amorphous Zr44Mo33Al23 / ML-r2SCAN (remark: a learned potential made the glass) / dens.: 6.80 g/cc
melt-quenched amorphous Al2O3-CaO-BaO (35.1 mol% Al2O3 and 23 mol% BaO, balance CaO) / ML-r2SCAN+rVV10 (remark: a learned potential made the glass) / dens.: 3.51 g/cc
amorphous Zn75Ga13W12 oxide / ML-r2SCAN+rVV10 (remark: a learned potential made the glass) / dens.: 5.87 g/cc
melt-quenched amorphous Si0.63B0.37OxNy (N/(N+O) = 0.18) / ML-r2SCAN+rVV10 (remark: a learned potential made the glass) / dens.: 2.18 g/cc
melt-quenched amorphous Ti73Se12Al8Ge7 / ML-r2SCAN+rVV10 (remark: a learned potential made the glass) / dens.: 4.76 g/cc
melt-quenched amorphous Al2O3-GeO2-HfO2 (43.2 mol% GeO2 and 12.9 mol% HfO2, balance Al2O3) / ML-r2SCAN+rVV10 (remark: a learned potential made the glass) / dens.: 4.35 g/cc
melt-quenched amorphous HfO2-Y2O3-SiO2 (15.6 mol% Y2O3 and 12.7 mol% SiO2, balance HfO2) / ML-r2SCAN+rVV10 (remark: a learned potential made the glass) / dens.: 7.64 g/cc
melt-quenched amorphous Hf0.69W0.31OxNy (N/(N+O) = 0.15) / ML-r2SCAN+rVV10 (remark: a learned potential made the glass) / dens.: 8.44 g/cc
amorphous Ge77Ag23 oxide / ML-r2SCAN+rVV10 (remark: a learned potential made the glass) / dens.: 4.79 g/cc
melt-quenched amorphous Ge42Te39As19 / ML-r2SCAN+rVV10 (remark: a learned potential made the glass) / dens.: 5.35 g/cc
melt-quenched amorphous Se54Ge22Te16Sb8 / ML-r2SCAN+rVV10 (remark: a learned potential made the glass) / dens.: 4.63 g/cc
amorphous Zr53Fe47 oxynitride with 20% N / ML-r2SCAN+rVV10 (remark: a learned potential made the glass) / dens.: 5.47 g/cc